Estimated by a model fitted to DFT

compound, functional, remark, work of separation [J/m²]
Pt (111)/RbAu (110) interface, ML-estimated r2SCAN+rVV10, this method failed a lab check: work of separation, 1.7